A fitted model's guesses (not first-principles results):

We ran ML-r2SCAN on the (100) surface plane of SrLaCrO4 (Cmc21) and found that its ionization potential is 3.1 eV.